# Neural-network predictions for materials that may not exist

With ML-r2SCAN, we obtain for ScSnTh in P6₃/mmc a rigidity modulus of 39.9 GPa.
Calculations on a v(Ba) center in ordered Cd₀.₅Hg₀.₅BaS₂ in I4̄2m (optimal growth conditions for forming the defect) with ML-r²SCAN with HSE06 band edges (remark: further charges may be stable) yield a formation energy for E_F in the middle of the band gap of 1.35 eV.
With ML-HSE06 with spin–orbit coupling, we obtain for the In₀.₈₇₅Ga₀.₁₂₅As₀.₆₂₅P₀.₃₇₅–InAlAs (In content 18.75%) heterointerface, pseudomorphic on InP(001) (remark: this method failed a lab check) a hole barrier from In₀.₈₇₅Ga₀.₁₂₅As₀.₆₂₅P₀.₃₇₅ into In₀.₁₈₇₅Al₀.₈₁₂₅As of 0.24 eV.
Calculations on Pt(111) on WSi2(101) (molybdenum disilicide structure) with ML-r²SCAN+rVV10 (remark: this method failed a lab check) yield a work of separation of 4.45 J m⁻².
With ML-r2SCAN, we obtain for the (10-10) surface of Bi7Ga2 in P-31m a surface energy γ of 0.30 J m⁻².
Calculations on a-Si₀.₅₆C₀.₄₄:H (16 at.% H, density 2.365 g/cm³) with ML-r²SCAN+rVV10 (remark: a learned potential made the glass) yield a modulus of elasticity in tension of 173 GPa.
Calculations on the (111̄) face of Co₅CsO₈ in C2/m (from the bulk band edges) with ML-r2SCAN yield an IP of 4.35 eV.
With ML-r²SCAN with HSE06 band edges, we obtain for a Sc(Al) center in AgAl₂CuO₄ in P6̄m2 (optimal growth conditions for forming the defect) (remark: further charges may be stable) a formation energy for E_F in the middle of the band gap of 0.78 eV.
Calculations on cerium disulfide (CeS₂) in C2/c with ML-r2SCAN yield a formation energy of -2.02 eV per atom.
With ML-HSE06+D3, we obtain for In4Se3 in Pnma a predicted band gap of 0.71 eV.
Calculations on HO₄Ru in I4₁/a with ML-HSE06 yield an electronic part of the relative permittivity (ε_el) of 5.93.
With ML-r²SCAN+rVV10, we obtain for a-InTiON (36.6 at.% In, 7.5 at.% Ti, 28 at.% O and 28 at.% N) (remark: a learned potential made the glass) a material density of 6.40 g cm⁻³.
With ML-HSE06, we obtain for a Si(Al) center in Al₂As₃K₃ in P2₁/m (remark: further charges may be stable) a trap level E_t − E_v (1+/0) of 1.62 eV.
With ML-r2SCAN, we obtain for the HfSiO₄–crystalline Hf₃TiC₄ interface, with 4.5 interfacial O atoms per nm² (remark: a learned potential made the glass; this method failed a lab check) an effective metal work function of 3.85 eV.
Calculations on CrCuF₆Sr in P2₁2₁2₁ with ML-r²SCAN+U yield a hole eff. mass of 29.3 mₑ.
With ML-r2SCAN, we obtain for one calcium and one magnesium atom with their lattice sites swapped in Ca₅MgO₆ in P3̄m1 (charge: 0) a site-exchange energy for two neighboring atoms of 0.16 eV.